ML estimates for real and hypothetical materials

Within ML-r2SCAN+rVV10 with HSE06 band edges, Rh(111) deposited on KTaO3(110) (cubic perovskite type) is found to have an n-type Schottky barrier of 0.1 eV.

CsYTe3O8 (space group R-3, no. 148) (absolute temperature 300 K) was studied in ML-DFT (r2SCAN), where its κ_lat without phonon-isotope scattering equals 1.1 W m⁻¹ K⁻¹.

Within ML-r2SCAN+rVV10, the cesium calcium selenide Cs2CaSe2 (space group Ibam, no. 72) is found to have a formation energy of -1.7 eV per atom.

Within ML-DFT (r2SCAN), Nb2Ni5AgIr7 intermetallic (space group R3m, no. 160) is found to have a formation energy of -0.2 eV per atom.

Within ML-r2SCAN+rVV10, the magnesium scandium tungsten nitride MgSc2WN4 (space group P6_3/mmc, no. 194) is found to have a K0 of 240 GPa.

In as a dilute alloying solute in rhenium (Re) (space group P6_3/mmc, no. 194) was studied in ML-DFT (r2SCAN), where its solution enthalpy referenced to the pure solute element equals 1.6 eV.

cubic GaP(110) on top of cubic CdTe(110) was studied in ML-r2SCAN+rVV10 with HSE06 band edges, where its VBO (GaP relative to CdTe) equals 0.1 eV.

Ag(001) deposited on SiO2(101) (α-cristobalite structure) was studied in ML-r2SCAN+rVV10 with HSE06 band edges, where its n-type Schottky barrier equals 3.4 eV.

La3YHf2Sc3Zn3 (space group P-6c2, no. 188) was studied in ML-DFT (r2SCAN), where its estimated energy gap equals 0.0 eV.

Within ML-r2SCAN+rVV10 with HSE06 band edges, hexagonal Ru(10-10)/orthorhombic Sr3P4(110) (remark: this method failed a lab check) is found to have an n-type Schottky barrier of 0.6 eV.

the MgS/In0.5625Ga0.4375As0.3125P0.6875 heterojunction, coherently strained to (001)-oriented InP was studied in ML-HSE06 + spin-orbit coupling (remark: this method failed a lab check), where its VBO (MgS relative to In0.5625Ga0.4375As0.3125P0.6875) equals -2.0 eV.

the cesium nickel mercury fluoride Cs4Ni2HgF14 (space group P-3m1, no. 164) was studied in ML-DFT (r2SCAN) (remark: without LO-TO splitting), where its maximum zone-center phonon frequency (no LO-TO splitting) equals 645 1/cm.

the indium copper tin telluride In27CuSn8Te36 (space group Pm, no. 6) was studied in ML-r2SCAN+rVV10, where its formation energy equals -0.4 eV per atom.

Within ML-DFT (r2SCAN), YIrGa5 (space group P4/mmm) is found to have a K0 of 102 GPa.

Within ML-hybrid DFT (HSE06), Ag3NY (space group Pm-3m) is found to have an estimated energy gap of 0.0 eV.

The (110) surface plane of calcium manganese arsenide Ca2MnAs2 (space group Cmc2_1, no. 36) was studied in ML-DFT (r2SCAN), where its surface energy per unit area equals 0.8 J/m².

ErYO3 (space group P63cm) was studied in ML-r2SCANh, where its static relative permittivity equals 13.

Within ML-r2SCAN+rVV10, monolayer HfS2 on Cu3Au(111) is found to have a work of separation without relaxation of 0.8 J/m².

Within ML-DFT (r2SCAN), Ca2AgSn3 intermetallic (space group Cm, no. 8) is found to have a formation energy of -0.5 eV per atom.

the barium strontium molybdenum oxide Ba3SrMo2O10 (space group Pnma, no. 62) was studied in ML-r2SCAN+rVV10, where its G equals 42 GPa.

Mg2CaV2O8 (space group P21/c) (temperature: 300) was studied in ML-DFT (r2SCAN), where its average lattice thermal conductivity κL at room temperature without isotope scattering (Boltzmann transport equation, r2SCAN) equals 2.4 W m⁻¹ K⁻¹.

Ca4LaY3C3S5 (space group P-1, no. 2) was studied in ML-DFT (r2SCAN), where its plasma frequency ωp equals 1.8 eV.

LaPd5 deposited on 6H-SiC(000-1) was studied in ML-r2SCAN with HSE06 band edges (remark: this method failed a lab check), where its n-type Schottky barrier equals 1.1 eV.

Sr3Se2S (space group Immm, no. 71) was studied in ML-r2SCAN+rVV10, where its CBM effective mass equals 0.4 m₀.